At the ML-HSE06 with spin–orbit coupling level, the junction between GaAsP (P fraction 0.4375) and InAlSb (In fraction 0.375), strained to GaAs (110) (remark: this method failed a lab check) shows a ΔEc (second layer relative to the first layer) of -0.34 eV. At the ML-HSE06 with spin–orbit coupling level, the junction between InAs and In0.4375Al0.5625As0.875Sb0.125, strained to In0.375Ga0.625As (001) (remark: this method failed a lab check) shows a ΔEc (second layer relative to the first layer) of 0.78 eV. At the ML-HSE06 with spin–orbit coupling level, the junction between In0.5Ga0.5As0.0625Sb0.9375 and Al0.1875Ga0.8125As0.6875Sb0.3125, strained to GaSb (001) (remark: this method failed a lab check) shows a ΔEc (second layer relative to the first layer) of -0.24 eV. According to ML-HSE06 with spin–orbit coupling, the junction between ZnSeTe (Te fraction 0.5625) and In0.125Al0.6875Ga0.1875As0.4375Sb0.5625, strained to ZnTe (001) (remark: this method failed a lab check) has a ΔEc (second layer relative to the first layer) of 0.17 eV. According to ML-HSE06 with spin–orbit coupling, the junction between InAsP (P fraction 0.1875) and In0.4375Ga0.5625As0.5Sb0.5, strained to InAs (001) (remark: this method failed a lab check) has a ΔEc (second layer relative to the first layer) of 0.29 eV. At the ML-HSE06 with spin–orbit coupling level, the junction between In0.1875Al0.125Ga0.6875As0.1875P0.8125 and InGaP (In fraction 0.4375), strained to GaAs0.5P0.5 (001) (remark: this method failed a lab check) shows a ΔEc (second layer relative to the first layer) of -0.04 eV. According to ML-HSE06 with spin–orbit coupling, the junction between GaAsSb (Sb fraction 0.5) and InGaSb (In fraction 0.4375), strained to InP (110) (remark: this method failed a lab check) has a ΔEc (second layer relative to the first layer) of 0.05 eV. At the ML-HSE06 with spin–orbit coupling level, the junction between AlGaSb (Al fraction 0.125) and AlAsSb (Sb fraction 0.3125), strained to GaSb (110) (remark: this method failed a lab check) shows a ΔEc (second layer relative to the first layer) of -0.09 eV.